Estimates only: a machine-learned model predicted what each named method would give, and no value below is a calculation or measurement. Some random noise has been added.

Surrogate HSE06 predicts the pair dissociation energy (energy needed to split the neutral pair into isolated neutral defects) for the 1NN complex of the S interstitial with Au occupying one Al site in θ-Al2O3 to be 1.7 eV.
Checked the surrogate r2SCAN segregation energy (dopant energy at the best interface site minus that inside the semiconductor) for the Cr (bcc)/SiGe(110) interface with interstitial Co (remark: an idealized interface) and got -2.3 eV.
Question: For one Al atom in an interstitial position added to a cluster of four Te substituted next to a vacancy in germanium (remark: all defects neutral), what is the interstitial trapping energy in surrogate HSE06? Answer: about 1.7 eV.
The surrogate HSE06 pair binding energy for a pair of adjacent defects in ZrO2 (P21/c) comprising the Nb_i defect and Pd substituting for Zr (remark: all defects neutral) is 7.6 eV.
When Co(0001)/Ti-ended tetragonal perovskite-type PbTiO3(100) with 1.5 atoms of O per square nanometre between film and substrate (remark: this method failed a lab check: a work of adhesion's change between two substrates) is treated with surrogate r2SCAN+rVV10, the relaxed separation energy per unit area is 1.3 J/m2.
Surrogate r2SCAN puts the best-site segregation energy for B occupying one Si site at the buried interface of WB-covered Si(001) (remark: an idealized interface) at -1.1 eV.
Question: For the Ga(010)/AlF3(10-10) (rhombohedral trifluoride structure) interface with C at 0.58 monolayer coverage (remark: not checked against measurements), what is the work of separation (relaxed separated slabs minus the joined interface, per unit area, with the impurity on its preferred side) in surrogate r2SCAN? Answer: 0.05 J/m².
Modelling one Zr atom in an interstitial position at the interface between PdCu3 (relaxed from COD 5910109) and Si(110) (remark: an idealized interface) with surrogate r2SCAN, one finds that the dopant segregation energy (best interface site relative to the semiconductor interior, negative if the interface is preferred) is -2.92 eV.
For Ti at a site normally held by Al immediately neighbouring Be at a site normally held by Al in LaAlO3, the complex binding energy (sum of the two neutral formation energies minus that of the neutral pair) expected from surrogate HSE06 is about 4.7 eV.
Estimated dopant segregation energy (positive if the dopant prefers the semiconductor interior to every interface site) for Be on the Ge sublattice where LaSi meets Ge(001) (remark: an idealized interface) (surrogate r2SCAN): -0.6 eV.
Checked the surrogate r2SCAN segregation energy per atom (most stable interface position minus a position inside the semiconductor) for the amorphous HfO2/Si3Ge(001) heterointerface hosting Nb at an interstitial site (remark: an idealized interface; a learned potential made the glass) and got -0.9 eV.
With exchange and correlation described by surrogate r2SCAN, the work of separation for the Ta(110)/C-ended Ti3AlC(111) (antiperovskite structure) junction incorporating N at 13.3 atoms per nm² (remark: not checked against measurements) is 3.6 J/m².
With exchange and correlation described by surrogate r2SCAN, the segregation energy (dopant energy at the best interface site minus that inside the semiconductor) for substitutional S at an interface site in the YGe (CrB type)/Si(001) stack (remark: an idealized interface) is -3.4 eV.
If you need the segregation energy (negative when the best interface site is more stable than a site inside the semiconductor) for a single Sc interstitial located at the Si(110)/Ti3Cu4 boundary (remark: an idealized interface), surrogate r2SCAN gives about -2.8 eV.
